Approximate values: calculated results with some random noise added.

Here the work of adhesion W_adh for rigid separation for Pb(100)/WSe2 monolayer is given by approximate r2SCAN+rVV10 as 0.3 J/m2.
Within approximate r²SCAN, the work of adhesion W_ad for rigid separation for a largely disordered Hf3Cu electrode on a-Al2O3, with 2 interfacial O atoms per nm² (remark: a learned potential made the glass) comes to about 3.0 J/m2.
In approximate r2SCAN+rVV10, the work of adhesion W_adh for rigid separation associated with Ag(110)/WSe2 monolayer is about 0.88 J/m2.
Based on approximate r²SCAN, the work of adhesion W_ad for rigid separation for a CoTi electrode on a-HfO2 (remark: a learned potential made the glass) is estimated at about 3.7 J/m2.
If approximate r2SCAN+rVV10 is used for ZrC(100)/MoS2 monolayer, the resulting work of adhesion W_adh for rigid separation is about 0.8 J/m2.
Approximate r2SCAN+rVV10 | Ca2N/MoSe2 monolayer | work of adhesion W_adh for rigid separation | 1.56 J/m2
The approximate r²SCAN prediction for the work of adhesion W_ad for rigid separation of a crystalline Ta3TiN4 electrode on a-ZrO2 (remark: a learned potential made the glass) is 1.36 J/m2.
Question: For monolayer ZrS3 on Pd(100) (remark: the sheet didn't stay whole), what is the work of adhesion W_adh for rigid separation in approximate r2SCAN+rVV10? Answer: 1.88 J/m2.
Result for a Ti3Pt electrode on a-SiO2 (remark: a learned potential made the glass), approximate r²SCAN level, work of adhesion W_ad for rigid separation: 2.32 J/m2.
Here the work of adhesion W_ad for rigid separation for crystalline MoTi on amorphous Al2O3 (remark: a learned potential made the glass) is given by approximate r²SCAN as about 3.44 J/m2.
With approximate r²SCAN, the work of adhesion W_ad for rigid separation for a crystalline NbTaC2 electrode on a-HfSiO4, with 2 interfacial O atoms per nm² (remark: a learned potential made the glass) is about 2.19 J/m2.
For crystalline Pt3Au on amorphous HfSiO4 (remark: a learned potential made the glass), the work of adhesion W_ad for rigid separation at the approximate r²SCAN level of theory is about 0.63 J/m2.
System: a crystalline HfTaC2 electrode on a-ZrO2, with 2 interfacial O atoms per nm² (remark: a learned potential made the glass); functional: approximate r²SCAN; work of adhesion W_ad for rigid separation: 4.37 J/m2.
For an Ir3Mo electrode on a-ZrO2 (remark: a learned potential made the glass), the work of adhesion W_ad for rigid separation expected from approximate r²SCAN is about 2.53 J/m2.
Density functional theory with approximate r2SCAN+rVV10 puts the work of adhesion W_adh for rigid separation for W(111)/MoSSe monolayer (S side down) (remark: the sheet didn't stay whole) at 2.4 J/m2.
The value we adopt for the approximate r²SCAN work of adhesion W_ad for rigid separation of a crystalline Hf3WN4 electrode on a-ZrO2, with 4.5 interfacial O atoms per nm² (remark: a learned potential made the glass) is about 5.61 J/m2.
With approximate r²SCAN, the work of adhesion W_ad for rigid separation for a Ru3Zr electrode on a-SiO2 (remark: a learned potential made the glass) is 1.6 J/m2.
Approximate r²SCAN | a largely disordered Y3Mo electrode on a-ZrO2, with 4.5 interfacial O atoms per nm² (remark: a learned potential made the glass) | work of adhesion W_ad for rigid separation | 4.16 J/m2
